Estimates, from a fitted model

For each compound: ML-estimated second-order elastic constant C44 [gigapascals]; ML-estimated Debye temperature θ_D [kelvin]; ML-estimated volume per atom [Å³]; ML-estimated melting temperature [kelvins]
Fe0.67Mn0.33, 124 443 12.10 1600
ZnS0.02Se0.98, 39.8 276 22.7 1700
Sr2LuNiPO3, 53 329 16.12 1900
ZrZn12, 55 348 15.26 1100
MgNb2Sn3O9, 31.7 338 14.73 1200
Cu0.94Au0.06, 74 325 12.08 1300
Mo3Sb3.52Te3.48, 66 272 23.3 1400
YAlCo, 56 359 18.17 1400
Ti2B2O7, 49.4 636 10.37 1400
HoOs2Ge2, 61 263 17.42 2100
Ba2SiF8, 23.5 295 14.81 1000
K0.98Rb0.02PH2O4, 12.3 358 12.15 750
Rb3LiIn2O8 [P-3m1, trigonal], 17.5 276 16.13 1100
Ga3Sb7, 27.3 235 28.5 750
CrRhCu, 111 390 12.98 1500
Si2S [P6222, hexagonal], 27.7 435 19.43 1200
Y12Co6Pb [Im-3], 21.7 232 24.2 1200
Nb0.19Mo0.81, 98 424 15.92 2600
TiTaSc, 38.0 262 19.92 1800
Ho0.4Tb0.6, 23.1 172 31.5 1500